compound; symmetry; functional; average electron effective mass [mₑ]
ZnSc2Se4; I-4; ML-DFT (r2SCAN); 0.93
SrAgF6; P-1; ML-DFT (r2SCAN); 8.0
Li2CoSe2; Ibam; ML-r²SCAN+rVV10; 5.1
RbCa2Cl5; Immm; ML-r²SCAN+rVV10; 0.84
RaMg3(P2O7)2; P2_1/c; ML-DFT (r2SCAN); 0.47
BaBiBSe4; Pccm; ML-r²SCAN+rVV10; 0.58
C9H9NO4; P-1; ML-r²SCAN+rVV10; 6.3
RbCaBr3; Cmcm; ML-r²SCAN+rVV10; 0.46
CsMoO2(AsO4); Cc; ML-DFT (r2SCAN); 4.2
Ba2ZnBr6; Cmc2_1; ML-r²SCAN+rVV10; 0.45
RbCeLiTe3; Cmcm; ML-r²SCAN+rVV10; 30
Sr2AgPuO6; C2/m; ML-r²SCAN+U; 5.9
Y3Tl4Fe2SnS11; P4/nmm; ML-DFT (r2SCAN); 2.19
Cs8Hg11GeS16; P1; ML-r²SCAN, without spin-orbit coupling, over all directions; 0.91
C3H7NO5; P21/c; ML-r²SCAN+rVV10; 5.5
LaAuOSe; P2_1; ML-r²SCAN+rVV10; 0.91
orthorhombic KClO4; -; ML-DFT (r2SCAN); 0.61
MnZn10Ga4O18; P2_1; ML-DFT (r2SCAN); 4.3
Li3PO4; P-42_1c; ML-DFT (r2SCAN); 0.62
PtSnSe; P2_13; ML-DFT (r2SCAN); 0.93
PbBe3Al2O7; P6_3mc; ML-DFT (r2SCAN); 0.84
Mg3Cu4Au2S6; P3221; ML-r²SCAN+rVV10; 0.43
CsBi2F7; Cmmm; ML-DFT (r2SCAN); 0.77
Zr4SiPo4Ge3Te12; Cmc2_1; ML-r²SCAN+rVV10; 0.44